# Machine-learning estimates for possibly hypothetical materials (not calculations)

Mg (0001)/CuAlO₂ (011̄2) (delafossite structure) stack
functional: ML-r2SCAN+rVV10 with HSE06 band edges
electron barrier: 1.3 eV

rock-salt MgO (100) contacted by cubic MgPd (110), coincidence cell 2
functional: ML-r2SCAN+rVV10 with HSE06 band edges
remark: this method failed a lab check
electron barrier: 3.2 eV

cubic ZnGa₂O₄ (100) contacted by kagome CoSn (101̄0)
functional: ML-r2SCAN+rVV10 with HSE06 band edges
remark: this method failed a lab check
electron barrier: 0.8 eV

tetragonal Y₂MnO₄(PO₄) [I4̄m2, No. 119], (100) surface
functional: ML-r2SCAN
ionization energy: 6.6 eV

rhombohedral CaCd₂ [R3̄m, No. 166]
functional: ML-optB86b-vdW
predicted band gap: 0.0 eV

BaW(PO4)2 [Cm]
functional: ML-r2SCAN
energy of formation: -2.6 eV/atom

rhombohedral ordered Ba₀.₅Sr₀.₅Te [R3̄m, No. 166], interstitial iron
functional: an ML model of the study of a defect (r2SCAN, against HSE06's band edges)
remark: further charges may be stable
defect's formation energy in mid-gap, under the growth that favours it: 2.2 eV

a-Ti-Nb-O (cation ratio Ti:Nb = 75:25)
functional: ML-r2SCAN
remark: a learned potential made the glass
static dielectric constant: 31

triclinic Mg₄GeN₄ [P1̄, No. 2], (111) surface
functional: ML-PBEsol
ionization energy: 4.0 eV

triclinic Ti₆H₁₆Cl₂O₁₀Te₂V₂ [P1̄, No. 2]
functional: ML-r2SCAN+rVV10
shear modulus: 15 GPa

orthorhombic TaWS₄ [Cmm2, No. 35], (150) surface
functional: ML-r2SCAN
work function: 5.6 eV

AgAuSe [Cc], (001) surface
functional: ML-r2SCAN
ionization energy: 5.5 eV

orthorhombic AcMg₂Ni [Cmcm, No. 63], (112) surface
functional: ML-r2SCAN
work function: 3.2 eV

orthorhombic Lu₃O₄ [Pnma, No. 62], temperature: 300
functional: ML-r2SCAN
mean lattice thermal conductivity with one isotope of each element at 300 K by the Boltzmann equation in r2SCAN: 5 W/(m K)

monoclinic Sr₂Re₃O₈ [C2/m, No. 12], neutral missing oxygen atom, O-rich growth conditions
functional: ML-r2SCAN
defect formation energy: 4.3 eV

P in Al at 750 K
functional: ML-r2SCAN
free energy of segregation to grain boundaries: -0.6 eV